# Output of a DFT surrogate for possibly hypothetical materials (not calculations)

We ran ML-r2SCAN+rVV10 on amorphous Se48Ge41P11 oxide (remark: a learned potential made the glass) and found that its Young's modulus is 44.9 GPa. When amorphous Si73Mg27 oxynitride with 20% N is calculated with ML-r2SCAN+rVV10 (remark: a learned potential made the glass), the Young's modulus is 108 GPa. We ran ML-r2SCAN+rVV10 on amorphous aluminum-tin-sulfur (41 at.% Al, 20 at.% Sn and 39 at.% S) (remark: a learned potential made the glass) and found that its Young's modulus is 56 GPa. When cobalt-tantalum-boron metallic glass (51 at.% Co, 24 at.% Ta and 25 at.% B) is calculated with ML-r2SCAN (remark: a learned potential made the glass; the modulus is about 15% above a fully relaxed glass's), the Young's modulus is 213 GPa. When amorphous titanium-silicon-antimony-tellurium (45 at.% Ti, 5 at.% Si, 4 at.% Sb and 46 at.% Te) is calculated with ML-r2SCAN+rVV10 (remark: a learned potential made the glass), the Young's modulus is 48.4 GPa. When a-Sn-Ga-Sr-O (cation ratio Sn:Ga:Sr = 57:22:21) is calculated with ML-r2SCAN+rVV10 (remark: a learned potential made the glass), the Young's modulus is 102 GPa. We ran ML-r2SCAN on amorphous niobium-boron-phosphorus (8 at.% Nb, 43 at.% B and 49 at.% P) (remark: a learned potential made the glass; the modulus is about 15% above a fully relaxed glass's) and found that its Young's modulus is 127 GPa. We ran ML-r2SCAN+rVV10 on amorphous Mg/Hf-doped SnO2 (15 cation % Mg and 9 cation % Hf) (remark: a learned potential made the glass) and found that its Young's modulus is 132 GPa. When hafnium-tungsten-boron metallic glass (60 at.% Hf, 6 at.% W and 34 at.% B) is calculated with ML-r2SCAN (remark: a learned potential made the glass; the modulus is about 15% above a fully relaxed glass's), the Young's modulus is 158 GPa. When a-W-Si-O (cation ratio W:Si = 63:37) is calculated with ML-r2SCAN+rVV10 (remark: a learned potential made the glass), the Young's modulus is 41.1 GPa. We ran ML-r2SCAN+rVV10 on amorphous antimony-tellurium-sulfur (49 at.% Sb, 43 at.% Te and 8 at.% S) (remark: a learned potential made the glass) and found that its Young's modulus is 21.9 GPa. When a-Si32.7Sr3.2O55.1N9 is calculated with ML-r2SCAN+rVV10 (remark: a learned potential made the glass), the Young's modulus is 82 GPa.